Values estimated by a neural network:

* Ca0.5Pb0.5Zr0.25Hf0.75O3/BaHf0.75Ge0.25O3 on SrSnO3(001): an ML model of a dielectric-dependent hybrid+SOC (remark: this method failed a lab check) valence band discontinuity ΔEv (positive if higher in the first layer) 1.43 eV
* Ru (P6₃/mmc), Al in dilute solid solution: ML-r²SCAN impurity solution energy relative to its pure element -0.64 eV
* Rb₃LiPu₂Sb₂Ru₂S₈ (C2/m): ML-r2SCAN+rVV10 ΔHf -1.23 eV atom⁻¹
* BaCuAsSe₃ (P3̄): ML-r2SCAN+rVV10 hole effective mass 1.71 m₀
* ordered Hf₁.₅Zr₀.₅Co (Fmm2): ML-r²SCAN bulk elastic modulus 128 GPa
* In (101)/Pt₂Si (100): ML-r2SCAN+rVV10 (remark: this method failed a lab check) work of separation (WoS) 2.18 J/m^2
* CsTeAs₂O₈ (P3̄m1): ML-GW (G0W0@r2SCAN) estimated energy gap 1.93 eV
* Sr₆GeSb₁₂O₃₈ (P4̄3m): ML-r²SCAN (remark: without LO-TO splitting) highest-frequency Γ mode without LO–TO splitting 793 1/cm
* Ti₂P₂O₇ (P1̄): ML-r²SCAN bulk elastic modulus 109 GPa
* W₅Si₃ deposited on α-Ga₂O₃ (0001): ML-r2SCAN with HSE06 band edges (remark: this method failed a lab check) barrier height ΦBn 0.63 eV
* bilayer TaReTe4: ML-r2SCAN+rVV10 (remark: this method failed a lab check) interlayer separation energy 0.347 J/m^2
* ZrSi₂ (010) (Cmcm)/ZrO₂ (001) (P4₂/nmc) Schottky contact: ML-r2SCAN+rVV10 with HSE06 band edges (remark: this method failed a lab check) barrier height ΦBn 0.95 eV
* KNaTa₁₆Ag₁₄O₄₈ (P1̄): ML-r²SCAN estimated energy gap 2.29 eV
* HgPdPt₂S₄ (P4₂/mmc), interchange of one Pd atom and one Pt atom, charge: 0: ML-r²SCAN formation energy of a pair of neighbouring anti-site defects 0.24 eV
* a-S₀.₈₄As₀.₀₈Si₀.₀₈: ML-r2SCAN+D3 (remark: a learned potential made the glass) estimated band gap Eg excluding band-tail states 2.47 eV
* Cu₂ZnGeTe₄ (I4̄), nitrogen incorporated on the tellurium sublattice (NTe): ML-r2SCAN+rVV10 with HSE06 band edges (remark: further charges may be stable) (0/-1) level relative to the valence band maximum 0.03 eV